Output of a DFT surrogate for possibly hypothetical materials.

SbPS4 in I41/acd, tetragonal; ML-r²SCAN; predicted E_g 2.20 eV